Machine-learning estimates, not calculations

{"formula": "cubic PtSn₂(110) grown on cubic sodium selenide (110)", "xc": "estimated r2SCAN+rVV10", "remark": "this method failed a lab check: work of separation", "interface separation energy [J m-2]": 0.81}
{"formula": "tetragonal CuAu(001) grown on trigonal MgBe₂N₂(10-11)", "xc": "estimated r2SCAN+rVV10", "remark": "this method failed a lab check: work of separation", "interface separation energy [J m-2]": 1.67}